# A fitted model's guesses for possibly hypothetical materials

compound	space group	method	remark	result
Ni₄GaV₂AlZr₂Sb₂	Cm	ML-DFT (r2SCAN)	-	static dielectric constant 29
P63/mmc Ru(0001) on I4/mmm Ba4Sb2O(001)	-	ML-r²SCAN+rVV10	this method failed a lab check	work of separation 1.5 J/m^2